formula; functional; remark; result
monoclinic MgWO4(010) grown on rhombohedral RbLaO2(0001); ML-r2SCAN+rVV10 with HSE06 band edges; -; VBO (MgWO4 − RbLaO2) -3.79 eV
tetragonal OsAl2(001) grown on tetragonal PbTiO3(210); ML-r2SCAN+rVV10 with HSE06 band edges; -; VBO (OsAl2 − PbTiO3) 1.92 eV
I222 Ag2BaSnSe4(001) on Pnma NdGaO3(100); ML-r2SCAN+rVV10 with HSE06 band edges; 4f levels left out; VBO (Ag2BaSnSe4 − NdGaO3) 3.39 eV
trigonal CaMg2Bi2(0001) grown on cubic ZnS(110), coincidence cell 2; ML-r2SCAN+rVV10 with HSE06 band edges; -; VBO (CaMg2Bi2 − ZnS) 2.42 eV
orthorhombic SiB3(010) grown on hexagonal BN(0001); ML-r2SCAN+rVV10 with HSE06 band edges; -; VBO (SiB3 − BN) 0.65 eV
R-3m CuGaO2(01-12) on Cmc21 K2S3(010); ML-r2SCAN+rVV10 with HSE06 band edges; -; VBO (CuGaO2 − K2S3) 0.13 eV
cubic NiO(100) grown on tetragonal BiOF(001); ML-r2SCAN+rVV10 with HSE06 band edges; -; VBO (NiO − BiOF) 1.96 eV
tetragonal ZrO2(001) grown on tetragonal BaZrN2(001); ML-r2SCAN+rVV10 with HSE06 band edges; -; VBO (ZrO2 − BaZrN2) -4.81 eV
tetragonal CuAlS2(110) grown on trigonal TiS2(0001); ML-r2SCAN+rVV10 with HSE06 band edges; -; VBO (CuAlS2 − TiS2) -0.40 eV
tetragonal Sr3SiO5(101) grown on orthorhombic Cu2CdSiS4(110); ML-r2SCAN+rVV10 with HSE06 band edges; -; VBO (Sr3SiO5 − Cu2CdSiS4) -1.27 eV
cubic BaSe(100) grown on rhombohedral InSe(0001); ML-r2SCAN+rVV10 with HSE06 band edges; -; VBO (BaSe − InSe) 0.66 eV
Ia-3d Gd3Ga5O12(110) on Pna21 MgSiN2(010); ML-r2SCAN+rVV10 with HSE06 band edges; 4f levels left out; VBO (Gd3Ga5O12 − MgSiN2) -1.43 eV
R-3 La4Ti3O12(0001) on I-42d AgAlTe2(101); ML-r2SCAN+rVV10 with HSE06 band edges; -; VBO (La4Ti3O12 − AgAlTe2) -2.21 eV
Cmme Pb2OClF(111) on R-3c Al2O3(0001), fit 2; ML-r2SCAN+rVV10 with HSE06 band edges; -; VBO (Pb2OClF − Al2O3) 0.73 eV
rhombohedral LaAlO3(01-12) grown on monoclinic Bi2Se3O10(110); ML-r2SCAN+rVV10 with HSE06 band edges; -; VBO (LaAlO3 − Bi2Se3O10) 1.23 eV
cubic ZnAl2S4(110) grown on hexagonal MoSe2(0001); ML-r2SCAN+rVV10 with HSE06 band edges; -; VBO (ZnAl2S4 − MoSe2) -1.83 eV
cubic CaO(100) grown on cubic C(110), coincidence cell 2; ML-r2SCAN+rVV10 with HSE06 band edges; -; VBO (CaO − C) 0.77 eV
monoclinic Ca3WO6(010) grown on cubic BaSnO3(110); ML-r2SCAN+rVV10 with HSE06 band edges; -; VBO (Ca3WO6 − BaSnO3) -0.12 eV
Ia-3 Mg3P2(110) on F-43m CdS(110); ML-r2SCAN+rVV10 with HSE06 band edges; -; VBO (Mg3P2 − CdS) 0.58 eV
cubic SnTe(100) grown on cubic GaN(110); ML-r2SCAN+rVV10 with HSE06 band edges; -; VBO (SnTe − GaN) 2.36 eV
tetragonal CdSnP2(101) grown on trigonal SnSe2(0001); ML-r2SCAN+rVV10 with HSE06 band edges; -; VBO (CdSnP2 − SnSe2) 0.63 eV
cubic RbH(110) grown on tetragonal CuGaSe2(110); ML-r2SCAN+rVV10 with HSE06 band edges; -; VBO (RbH − CuGaSe2) -1.32 eV
orthorhombic P(010) grown on orthorhombic Bi2Al4O9(010); ML-r2SCAN+rVV10 with HSE06 band edges; -; VBO (P − Bi2Al4O9) 1.93 eV
monoclinic PbTi3O7(001) grown on tetragonal ZrO2(101); ML-r2SCAN+rVV10 with HSE06 band edges; -; VBO (PbTi3O7 − ZrO2) 1.22 eV